Surrogate-model predictions

When Pt in interstitial configuration carrying total charge +2 in Si (diamond-cubic) is calculated with ML-predicted r2SCAN, the rate-limiting migration barrier is 0.8 eV.
We ran ML-estimated r2SCAN on In_i in the +3 charge state in ZnTe [F-43m] (zinc-blende) and found that its diffusion barrier is 1.11 eV.
We ran ML-predicted HSE06 on Lu at a site normally held by Hf next to the Sr-on-Hf substitution in polar orthorhombic HfO2 [Pca21] (remark: shallow levels aren't counted) and found that its position of the 0/-1 level above the VBM is 0.89 eV.
When the nearest-neighbour configuration of an interstitial C atom and Y substituting for Al in α-Al2O3 is calculated with ML-predicted HSE06, the binding energy (attraction positive) for Y_Al(0) + C_i(-2) → Y_Al–C_i(-2) is 0.72 eV.
When a F interstitial beside K at a Sc site in cubic Sc2O3 [Ia-3] is calculated with estimated HSE06 (remark: shallow levels aren't counted), the +1/0 thermodynamic level (from VBM) is 0.57 eV.
When Zr at a site normally held by Si as a nearest neighbour of a single I atom replacing O in α-quartz SiO2 [P3221] is calculated with surrogate HSE06 (remark: shallow levels aren't counted), the +2/+1 ionization level above the VBM is 0.99 eV.
When Mn migration by the interstitial mechanism in AlN [P63mc] (wurtzite, charge +2) is calculated with ML-HSE06, the activation energy for migration is 2.07 eV.
We ran ML-predicted HSE06 on a nearest-neighbor pair of a vacant oxygen site and a Mg_Si substitution in orthorhombic Si2N2O and found that its binding energy (positive if they attract) (Mg_Si(0) + v_O(+2) → Mg_Si–v_O(+2)) is 2.09 eV.
When substitutional Sn on the Si site in the first coordination shell of a vacant Si site in β-Si3N4 is calculated with ML-HSE06, the E_B (neutral) is 0.92 eV.
When interstitial Zr adjacent to a single N atom replacing O in baddeleyite (ZrO2) is calculated with surrogate HSE06 (remark: shallow levels aren't counted), the +3/+2 ionization level above the VBM is 3.53 eV.
We ran ML-predicted r2SCAN on In(i), q = -1 in SiC (4H) and found that its migration energy is 1.92 eV.
When C substituting for Ga and an extra Co atom between lattice sites side by side in wurtzite GaN [P63mc] is calculated with ML-HSE06, the binding energy (positive if they attract) (Fermi level at the conduction band's bottom) is 1.58 eV.
When Ga on Al moving with a neighbouring V_Al in Al (fcc) is calculated with surrogate r2SCAN, the diffusion barrier is 0.82 eV.
When Pd on the Si site paired with a Si vacancy in fluorite-type NiSi2 is calculated with ML-predicted r2SCAN, the migration barrier is 1.93 eV.
When a complex of magnesium substituting for germanium and a V_Ge vacancy in diamond-cubic Ge [Fd-3m] is calculated with ML-predicted HSE06, the binding energy with pair and constituents neutral is 1.73 eV.
When the nearest-neighbour pair of a single F interstitial and Be occupying one In site in cubic In2O3 is calculated with ML-estimated HSE06 (remark: shallow levels aren't counted), the thermodynamic charge transition level (-1/-2) from the valence band is 1.95 eV.